Estimates for ideal, clean interfaces

According to ML-estimated r²SCAN+rVV10, P21/c Ba2TiO4(001) on P-3m1 Pr2O2S(01-11) has a work of separation W_sep of 0.79 J/m^2. According to ML-estimated r²SCAN+rVV10, P63/m Nb3Te4(10-10) on Fm-3m Cs2ZrCl6(110) (remark: this method failed a lab check: work of separation) has a work of separation W_sep of 0.57 J/m^2. According to ML-estimated r²SCAN+rVV10, Fm-3m ErSb(100) on I-4 ZnAl2Te4(100) (remark: this method failed a lab check: work of separation) has a work of separation W_sep of 0.37 J/m^2. According to ML-estimated r²SCAN+rVV10, I4/mmm Ba2SnO4(001) on P21/c As2Se3(010) has a work of separation W_sep of 0.44 J/m^2. According to ML-estimated r²SCAN+rVV10, C2/m AlNbO4(20-1) on Pnma MoO3(100) has a work of separation W_sep of 0.36 J/m^2. According to ML-estimated r²SCAN+rVV10, FeCo(110) (Pm3̄m) on LaP(100) (Fm3̄m) (remark: this method failed a lab check: work of separation) has a work of separation W_sep of 2.17 J/m^2. According to ML-estimated r²SCAN+rVV10, Zr₃Te(101) (I4̄) on CoSn₂(100) (I4/mcm) has a work of separation W_sep of 2.59 J/m^2. According to ML-estimated r²SCAN+rVV10, MnGa(001) (P4/mmm) on ZnS(110) (F4̄3m) (remark: this method failed a lab check: work of separation) has a work of separation W_sep of 1.67 J/m^2. According to ML-estimated r²SCAN+rVV10, Fd-3m LaRh2(110) on Fm-3m DyH2(110) has a work of separation W_sep of 2.46 J/m^2. At the ML-estimated r²SCAN+rVV10 level, TiSi(110) (Pnma) on TmMg(100) (Pm3̄m) shows a work of separation W_sep of 2.86 J/m^2. At the ML-estimated r²SCAN+rVV10 level, Fm-3m Li3Sb(110) on Fm-3m RbF(100) shows a work of separation W_sep of 0.44 J/m^2. According to ML-estimated r²SCAN+rVV10, Co₂FeAl(100) (Fm3̄m) on Co(101̄0) (P6₃/mmc) has a work of separation W_sep of 4.37 J/m^2. At the ML-estimated r²SCAN+rVV10 level, Tl(0001) on Si-ended RuSi(111) (caesium chloride structure) (remark: this method has passed no lab check, and failed one on pairs that react) shows a work of separation W_sep of 1.34 J/m^2. At the ML-estimated r²SCAN+rVV10 level, Nb₃Sn(110) (Pm3̄n) on TiIr₃(100) (Pm3̄m) shows a work of separation W_sep of 5.64 J/m^2. At the ML-estimated r²SCAN+rVV10 level, R-3 Mo3Te4(01-12) on Pbam Ti9Se2(010) shows a work of separation W_sep of 1.17 J/m^2. According to ML-estimated r²SCAN+rVV10, Pm-3m RuAl(100) on Pmna PdP2O6(010) (remark: this method failed a lab check: work of separation) has a work of separation W_sep of 1.77 J/m^2.